Estimates for ideal, clean interfaces

Ce(001)/ZnAl2O4(001) (spinel structure) / estimated r2SCAN+rVV10 (remark: this method failed a lab check: a work of adhesion's change between two substrates) / work of separation: 1.8 J/m^2